Formula & Method & Remark & E$_{form}$ [eV/atom] \\
\hline
amorphous cobalt-tungsten-silicon-phosphorus (14 at.% Co, 5 at.% W, 66 at.% Si and 15 at.% P) & ML-r2SCAN meta-GGA & a learned potential made the glass & 0.1 \\
amorphous B47N46Si7 at 2.153 g/cm³ & ML-r2SCAN+rVV10 & a learned potential made the glass & -0.8 \\
amorphous hafnium-boron-nitrogen-hydrogen (23 at.% Hf, 39 at.% B, 31 at.% N and 7 at.% H, 2.328 g/cc) & ML-r2SCAN+rVV10 & a learned potential made the glass & -1.0 \\
amorphous zirconium-copper alloy (81 at.% Zr and 19 at.% Cu) & ML-r2SCAN meta-GGA & a learned potential made the glass & 0.1 \\
a-Zr-La-Si-O (cation ratio Zr:La:Si = 56:33:11) & ML-r2SCAN+rVV10 & a learned potential made the glass & -3.7 \\
amorphous Cu38Hf36Nb26 oxide & ML-r2SCAN+rVV10 & a learned potential made the glass & -2.8 \\
amorphous Al65B35 oxynitride with 7% N & ML-r2SCAN+rVV10 & a learned potential made the glass & -2.8 \\
a-Si$_{22.4}$Al$_{9.9}$Y$_{9.1}$O$_{29.3}$N$_{29.3}$ & ML-r2SCAN+rVV10 & a learned potential made the glass & -2.2 \\